At the ML-DFT-r2SCAN level, a neutral Ir vacancy in Tc2IrN in P-6m2 (Ir-rich) shows a defect formation enthalpy ΔH_f of 1.8 eV.

According to ML-DFT-r2SCAN, a neutral vacant Al site in Al16 Ca6 Ir7 in Fm-3m (Al-rich) has a defect formation enthalpy ΔH_f of 2.0 eV.

According to ML-r2SCAN+rVV10, a neutral Be vacancy in BeCd3Te4 in P-43m (Be-rich) has a defect formation enthalpy ΔH_f of 2.4 eV.

At the ML-DFT-r2SCAN level, a neutral Ni vacancy in TiNi8 in C2/m (Ni-rich) shows a defect formation enthalpy ΔH_f of 1.4 eV.